Output of a DFT surrogate for materials that may not exist (not calculations):

Calculations on Mn migration by the vacancy mechanism in Mn2Si in I4/mcm (path: the easiest) with ML-r2SCAN on a learned potential's paths yield an E_mig of 0.96 eV.
With ML-r2SCAN on a learned potential's paths, we obtain for migration of the Ac vacancy in monoclinic Ac2Si2O7 in P21/c, monoclinic (ion charge: 3, path: the easiest) an E_mig of 1.98 eV.
With ML-HSE06 on a learned potential's paths, we obtain for migration of the O vacancy in zinc blende ZnO (ion charge: -2, path: the easiest) an E_mig of 1.58 eV.
Calculations on O_i migration in GdFeO3-type YVO3 (ion charge: -2, path: the easiest) with ML-HSE06 on a learned potential's paths yield an E_mig of 0.39 eV.
Calculations on migration of the C vacancy in hexagonal CsKC14Bi6 in P6, hexagonal (path: the easiest) with ML-r2SCAN on a learned potential's paths yield an E_mig of 1.50 eV.
Calculations on migration of the vanadium vacancy in orthorhombic VO(PO4) in Ama2, orthorhombic (ion charge: 2, path: the easiest) with ML-HSE06 on a learned potential's paths yield an E_mig of 2.07 eV.
With ML-r2SCAN on a learned potential's paths, we obtain for migration of the La vacancy in tetragonal LaScSi in I4/mmm, tetragonal (path: the easiest) an E_mig of 1.37 eV.
Calculations on Ge_i migration in monoclinic HfNiGe3 in C2, monoclinic (path: the easiest) with ML-r2SCAN on a learned potential's paths yield an E_mig of 0.32 eV.
Calculations on O_i migration in rhombohedral Sc3RhO6 in R-3, rhombohedral (path: the easiest) with ML-HSE06 on a learned potential's paths yield an E_mig of 1.20 eV.
With ML-r2SCAN on a learned potential's paths, we obtain for migration of the Ca vacancy in monoclinic CaTi2O5 in C2, monoclinic (ion charge: 2, path: the easiest) an E_mig of 2.11 eV.
With ML-r2SCAN on a learned potential's paths, we obtain for migration of the B vacancy in triclinic Pb3Si2B6O16 in P-1, triclinic (ion charge: 2, path: the easiest) an E_mig of 2.06 eV.
Calculations on Ca_i migration in tetragonal CaMoO4 in I41/a, tetragonal (ion charge: 2, path: the easiest) with ML-HSE06 on a learned potential's paths yield an E_mig of 0.47 eV.
With ML-r2SCAN+rVV10 on a learned potential's paths, we obtain for Cs_i migration in orthorhombic BaCsScTe2Se in Cmcm, orthorhombic (ion charge: 1, path: the easiest) an E_mig of 0.20 eV.
With ML-r2SCAN on a learned potential's paths, we obtain for C_i migration in cubic HfC in Fm-3m, cubic (path: the easiest) an E_mig of 0.64 eV.
Calculations on migration of the Ga vacancy in trigonal GaCoSO6 in P312, trigonal (ion charge: 3, path: the easiest) with ML-HSE06 on a learned potential's paths yield an E_mig of 2.02 eV.
With ML-r2SCAN on a learned potential's paths, we obtain for migration of the Pd vacancy in orthorhombic PdGa2O5 in Pnnm, orthorhombic (ion charge: 2, path: the easiest) an E_mig of 2.28 eV.
With ML-r2SCAN on a learned potential's paths, we obtain for migration of the Ca vacancy in tetragonal Ba4Ca3 in I4/mmm, tetragonal (path: the easiest) an E_mig of 0.53 eV.
With ML-r2SCAN on a learned potential's paths, we obtain for migration of the Sr vacancy in cubic SrSnO3 in Pm-3m, cubic (ion charge: 2, path: the easiest) an E_mig of 3.64 eV.
With ML-r2SCAN on a learned potential's paths, we obtain for Pd_i migration in FeSi-type PdGa (path: the easiest) an E_mig of 0.33 eV.
With ML-r2SCAN on a learned potential's paths, we obtain for Sn_i migration in foordite (SnNb2O6) (ion charge: 2, path: the easiest) an E_mig of 0.75 eV.
With ML-r2SCAN on a learned potential's paths, we obtain for migration of the Cl vacancy in monoclinic C13H9ClO2 in Cc, monoclinic (ion charge: 2, path: the easiest) an E_mig of 0.97 eV.
Calculations on Cr migration by the vacancy mechanism in TlCr4VS8 in Cm (charge: 2, path: the easiest) with ML-HSE06 on a learned potential's paths yield an E_mig of 1.64 eV.
With ML-HSE06 on a learned potential's paths, we obtain for Mg_i migration in cubic MgSe in F-43m, cubic (ion charge: 2, path: the easiest) an E_mig of 0.90 eV.
With ML-r2SCAN+rVV10 on a learned potential's paths, we obtain for migration of the Hg vacancy in cubic BeHg3Te4 in P-43m, cubic (ion charge: 2, path: the easiest) an E_mig of 0.89 eV.